Surrogate-model predictions

1. w-AlN, nearest-neighbour configuration of substitutional Si on the Al site and Zn at a site normally held by Al: ML-HSE06 neutral complex dissociation energy 5.34 eV
2. diamond cubic Si, Pd_Si-Be_i pair: ML-HSE06 binding energy associated with Pd_Si(0) + Be_i(0) → Pd_Si–Be_i(0) 1.17 eV
3. germanium, nearest-neighbor pair of Zn substituting for Ge and an Ag atom occupying a Ge site: ML-HSE06 binding energy in the neutral charge state 1 eV
4. wurtzite GaN, V_Ga-Li_i complex: ML-HSE06 equilibrium binding energy at mid-gap 2.52 eV
5. monoclinic HfO2, substitutional Ca on the Hf site in the first coordination shell of an interstitial Fe atom: ML-predicted HSE06 defect-pair binding energy for Ca_Hf(-1) + Fe_i(+3) → Ca_Hf–Fe_i(+2) 2.36 eV
6. zinc-blende AlAs (space group F-43m), Li at an interstitial site directly beside W substituting for Al: estimated HSE06 binding energy (positive if they attract) (W_Al(-1) + Li_i(+1) → W_Al–Li_i(0)) 0.74 eV
7. zinc-blende ZnS, Lu_Zn-P_S pair: ML-HSE06 complex binding energy with E_F at the conduction band's bottom 0.48 eV
8. monoclinic ZrO2, barium substituting for zirconium paired with germanium at a zirconium site: ML-predicted HSE06 binding energy of the complex formed via Ba_Zr(-2) + Ge_Zr(-2) → Ba_Zr–Ge_Zr(-4) -0.27 eV
9. zinc-blende GaSb (space group F-43m), nearest-neighbour pair of Ta substituting for Ga and an extra Mn atom between lattice sites: ML-predicted HSE06 complex binding energy, Ta_Ga(0) + Mn_i(0) → Ta_Ga–Mn_i(0) 0.32 eV
10. β-Ga2O3, vacancy of O next to interstitial Cu: estimated HSE06 binding energy (positive if they attract) (between neutral defects) 0.96 eV
11. zinc-blende GaP, Y_Ga-Na_i complex: surrogate HSE06 binding energy when E_F lies at the conduction band's bottom 0.13 eV
12. bulk 2H-MoS2, first-neighbour pair formed by Sn occupying one Mo site and an empty S lattice site: ML-estimated HSE06 association energy for Sn_Mo(-2) + v_S(0) → Sn_Mo–v_S(-2) 0.76 eV